Machine-learning estimates, not calculations

Formula; Space group; Case; Method; Remark; Result
monoclinic InGaZnO4 (indium gallium zinc oxide); P2/m, monoclinic; nearest-neighbor Sr_Ga–Co_i pair, ordered mixed crystal; ML-predicted hybrid DFT (HSE06); -; binding energy (positive if they attract) (Sr_Ga(-1) + Co_i(+2) → Sr_Ga–Co_i(+1)) 0.96 eV
zinc-blende indium monophosphide; -; nearest-neighbor Ga_P–F_i pair; ML-predicted hybrid DFT (HSE06); -; binding energy (positive if they attract) (Ga_P(+1) + F_i(0) → Ga_P–F_i(+1)) 1.09 eV
monoclinic gallium sesquioxide; -; nearest-neighbor N_O–Co_i pair; estimated hybrid DFT (HSE06); shallow levels aren't counted; transition level above valence band (+3/+2) 0.89 eV
corundum (aluminum(III) oxide); -; nearest-neighbor Sn_Al–Vac_Al pair; surrogate hybrid DFT (HSE06); -; binding energy (positive if they attract) (Sn_Al(+1) + v_Al(-1) → Sn_Al–v_Al(0)) 1.19 eV